Estimates for ideal, clean interfaces

Fm-3m NiSi2(110) on P-43m Cu3TaSe4(110) by ML-r2SCAN+rVV10 (remark: this method failed a lab check: work of separation) → work of interfacial separation 1 J m⁻²
Hf5Ge3(10-10) [P6_3/mcm]/K(100) [Im-3m] by ML-r2SCAN+rVV10 → work of interfacial separation 0.92 J m⁻²
MoC(11-20) [P-6m2]/Cu3Al(021) [Pmmn] by ML-r2SCAN+rVV10 → work of interfacial separation 3.18 J m⁻²
CuZn(110) on HfSi2(111) (C49 structure) by ML-r2SCAN+rVV10 (remark: this method has passed no lab check, and failed one on pairs that react) → work of separation (WoS) 2.57 J m⁻²
ScN(100) [Fm-3m]/MgB4(101) [Pnma] by ML-r2SCAN+rVV10 → work of interfacial separation 2.36 J m⁻²
AlO2H(100) [Pnma]/SbI3(0001) [R-3] by ML-r2SCAN+rVV10 → work of interfacial separation 0.22 J m⁻²
Pnma PdGe(011) on Pm-3m Cu3Au(100) by ML-r2SCAN+rVV10 → work of interfacial separation 2.62 J m⁻²
Fm-3m PbS(110) on Fd-3m Ca2Nb2O7(110) by ML-r2SCAN+rVV10 → work of interfacial separation 0.49 J m⁻²